According to ML-DFT-r2SCAN, NbMnFe2 (F-43m) has an ε2^inter(0.5 eV) of 57.

According to ML-DFT-r2SCAN, Ca3Ag2 (P4/mmm) has an ε2^inter(0.5 eV) of 44.0.